Output of a DFT surrogate for known or invented materials (not simulated directly)

When Na(110) on Y2Si2O7(110) (thortveitite structure) is calculated with ML-r2SCAN+rVV10 (remark: this method failed a lab check), the W_sep is 0.53 J/m^2. When amorphous zirconium silicon hafnium oxide (Si/(Zr+Si+Hf) = 0.23, Hf/(Zr+Si+Hf) = 0.2) is calculated with ML-r2SCAN+rVV10 (remark: a learned potential made the glass), the gravimetric density is 5.54 g/cm³. When LaCu5Zn7 (Imm2) is calculated with ML-r2SCAN meta-GGA, the free-carrier plasma frequency is 4.54 eV. When amorphous Hf56Ga23B21 oxide is calculated with ML-r2SCAN+rVV10 (remark: a learned potential made the glass), the gravimetric density is 7.32 g/cm³.